Machine-learning estimates for known or invented materials:

[ML-r²SCAN with HSE06's shift] amorphous Se0.65Te0.15Sb0.14Ge0.06 (remark: a learned potential made the glass; this method failed a lab check): predicted Tauc band gap = 1.10 eV
[ML-r²SCAN with HSE06's shift] amorphous In5Te95 (remark: a learned potential made the glass; this method failed a lab check): predicted Tauc band gap = 0.50 eV
[ML-r²SCAN with HSE06's shift] amorphous Zr53Ti41La6 oxide (remark: a learned potential made the glass; this method failed a lab check): predicted Tauc band gap = 4.32 eV
[ML-r²SCAN with HSE06's shift] amorphous Si0.72Nb0.16Hf0.12Ox (remark: a learned potential made the glass; this method failed a lab check): predicted Tauc band gap = 4.86 eV
[ML-r²SCAN with HSE06's shift] amorphous silicon magnesium oxynitride (Si0.89Mg0.11O0.756N0.756) (remark: a learned potential made the glass; this method failed a lab check): predicted Tauc band gap = 5.14 eV
[ML-r²SCAN with HSE06's shift] amorphous Ge43Se35Te17S5 (remark: a learned potential made the glass; this method failed a lab check): predicted Tauc band gap = 0.82 eV
[ML-r²SCAN with HSE06's shift] amorphous TiHfOx (Ti:Hf = 75:25) (remark: a learned potential made the glass; this method failed a lab check): predicted Tauc band gap = 4.08 eV
[ML-r²SCAN with HSE06's shift] amorphous La41Hf34Al25 oxide (remark: a learned potential made the glass; this method failed a lab check): predicted Tauc band gap = 5.59 eV
[ML-r²SCAN with HSE06's shift] amorphous Se0.4As0.36Ge0.21Sb0.03 (remark: a learned potential made the glass; this method failed a lab check): predicted Tauc band gap = 1.14 eV
[ML-r²SCAN with HSE06's shift] amorphous Si0.42La0.4Hf0.18Ox (remark: a learned potential made the glass; this method failed a lab check): predicted Tauc band gap = 6.10 eV
[ML-r²SCAN with HSE06's shift] amorphous W80Si20 oxide (remark: a learned potential made the glass; this method failed a lab check): predicted Tauc band gap = 4.05 eV
[ML-r²SCAN with HSE06's shift] amorphous Hf75Zr19Ti6 oxide (remark: a learned potential made the glass; this method failed a lab check): predicted Tauc band gap = 4.61 eV
[ML-r²SCAN with HSE06's shift] amorphous Te0.58As0.25Ga0.09Ge0.08 (remark: a learned potential made the glass; this method failed a lab check): predicted Tauc band gap = 0.72 eV
[ML-r²SCAN with HSE06's shift] amorphous W0.55La0.45Ox (remark: a learned potential made the glass; this method failed a lab check): predicted Tauc band gap = 4.44 eV
[ML-r²SCAN with HSE06's shift] amorphous Si89Zr11 oxynitride with 67% N (remark: a learned potential made the glass; this method failed a lab check): predicted Tauc band gap = 3.69 eV
[ML-r²SCAN with HSE06's shift] amorphous S0.32Sb0.31Ge0.21Te0.16 (remark: a learned potential made the glass; this method failed a lab check): predicted Tauc band gap = 0.64 eV
[ML-r²SCAN with HSE06's shift] amorphous Si0.82Zr0.15B0.03Ox (remark: a learned potential made the glass; this method failed a lab check): predicted Tauc band gap = 6.13 eV
[ML-r²SCAN with HSE06's shift] amorphous Te0.47Si0.45As0.04Se0.04 (remark: a learned potential made the glass; this method failed a lab check): predicted Tauc band gap = 1.17 eV
[ML-r²SCAN with HSE06's shift] amorphous Hf0.72Ta0.18Nb0.1Ox (remark: a learned potential made the glass; this method failed a lab check): predicted Tauc band gap = 4.55 eV
[ML-r²SCAN with HSE06's shift] amorphous TiSiZrOx (Ti:Si:Zr = 58:36:6) (remark: a learned potential made the glass; this method failed a lab check): predicted Tauc band gap = 4.33 eV
[ML-r²SCAN with HSE06's shift] amorphous hafnium aluminum silicon oxynitride (Hf0.48Al0.34Si0.18O1.471N0.239) (remark: a learned potential made the glass; this method failed a lab check): predicted Tauc band gap = 4.65 eV
[ML-r²SCAN with HSE06's shift] amorphous Te0.88Fe0.12 (remark: a learned potential made the glass; this method failed a lab check): predicted Tauc band gap = 0.62 eV
[ML-r²SCAN with HSE06's shift] amorphous Al6S59Te35 (remark: a learned potential made the glass; this method failed a lab check): predicted Tauc band gap = 0.85 eV
[ML-r²SCAN with HSE06's shift] amorphous Bi0.61Ba0.39Ox (remark: a learned potential made the glass; this method failed a lab check): predicted Tauc band gap = 3.05 eV
[ML-r²SCAN with HSE06's shift] amorphous silicon zirconium oxynitride (Si0.97Zr0.03O0.898N0.735) (remark: a learned potential made the glass; this method failed a lab check): predicted Tauc band gap = 4.28 eV
[ML-r²SCAN with HSE06's shift] amorphous Ge43Zn31W16Sn10 oxide (remark: a learned potential made the glass; this method failed a lab check): predicted Tauc band gap = 4.04 eV
[ML-r²SCAN with HSE06's shift] amorphous Sb0.48Se0.38Ge0.14 (remark: a learned potential made the glass; this method failed a lab check): predicted Tauc band gap = 0.51 eV
[ML-r²SCAN with HSE06's shift] amorphous Ta0.35Hf0.32Bi0.19Ti0.14Ox (remark: a learned potential made the glass; this method failed a lab check): predicted Tauc band gap = 4.20 eV
[ML-r²SCAN with HSE06's shift] amorphous S0.48Sb0.39Te0.13 (remark: a learned potential made the glass; this method failed a lab check): predicted Tauc band gap = 1.33 eV
[ML-r²SCAN with HSE06's shift] amorphous Se0.39Sb0.33As0.28 (remark: a learned potential made the glass; this method failed a lab check): predicted Tauc band gap = 0.92 eV
[ML-r²SCAN with HSE06's shift] amorphous aluminum hafnium zirconium oxynitride (Al0.43Hf0.29Zr0.28O1.654N0.087) (remark: a learned potential made the glass; this method failed a lab check): predicted Tauc band gap = 4.72 eV
[ML-r²SCAN with HSE06's shift] amorphous silicon zirconium magnesium oxynitride (Si0.71Zr0.2Mg0.09O0.916N0.663) (remark: a learned potential made the glass; this method failed a lab check): predicted Tauc band gap = 3.89 eV